# Values estimated by a neural network for known or invented materials (not simulated directly)

ML-r2SCAN with HSE06's shift run on amorphous Ge39Si20S41 (remark: a learned potential made the glass; this method failed a lab check) finished: estimated Tauc-plot optical bandgap = 1.01 eV
ML-optB86b-vdW run on Hf₄C₂BiS (P6̄m2) finished: estimated energy gap = 0.00 eV
ML-r2SCAN+rVV10 with HSE06 band edges run on cubic Mo₃Ga(100) on a tetragonal BaTiO₃(110) substrate (remark: this method failed a lab check) finished: barrier height ΦBn = 0.02 eV
ML-RPBE run on Ta₄W (I4/m), (3 1 0) face finished: hydrogen adsorption energy calculated with the RPBE functional = -0.89 eV
ML-r2SCAN with HSE06 band edges run on Ag4CdSi2S7 (Cc), interstitial H, in the growth that favours it most (remark: further charges may be stable) finished: defect formation energy with EF halfway between the VBM and CBM = 1.42 eV
ML-r2SCAN run on Ca₃Pd₂Er₇ (R3̄m) (remark: 4f levels left out) finished: estimated energy gap = 0.00 eV
ML-r2SCAN run on Ba2TiS4 (Pnma) (remark: without LO-TO splitting) finished: top zone-centre optical mode = 477 cm⁻¹
ML-r2SCAN run on Zr₂C (P4₂/mnm), neutral point defect Vac_C, C-rich conditions finished: formation energy E_f = 2.46 eV